# ML estimates for known or invented materials (not simulated directly)

CdSe/In0.3125Al0.6875As0.25P0.75 on AlAs0.25P0.75(001) was studied in ML-HSE06 with spin–orbit coupling (remark: this method failed a lab check), where its electron barrier from the first layer into the second equals 0.73 eV.
the In0.375Al0.625P/Zn0.875Cd0.125Se interface, coherently strained to (001)-oriented GaAs was studied in ML-HSE06 with spin–orbit coupling (remark: this method failed a lab check), where its electron barrier from the first layer into the second equals -0.14 eV.